These calculated values have been blurred a little, so none is exact

{"formula": "molybdenite (MoS2)", "sg": "P63/mmc", "case": "substitutional carbon on the sulfur site (C_S)", "xc": "approximate HSE", "(1−/2−) level relative to the valence band maximum [eV]": 1.55}
{"formula": "4H-SiC", "case": "complex of substitutional oxygen on the carbon site and substitutional scandium on the silicon site (O_C–Sc_Si)", "xc": "approximate HSE", "(1+/0) level relative to the valence band maximum [eV]": 2.57}
{"formula": "beta-Ga2O3", "sg": "C2/m", "case": "substitutional beryllium on the gallium site (Be_Ga)", "xc": "approximate HSE", "(1+/0) level relative to the valence band maximum [eV]": 0.51}
{"formula": "bixbyite In2O3", "case": "Ca_i diffusion, q=+2", "xc": "approximate HSE", "migration barrier for 3D percolation [eV]": 1.44}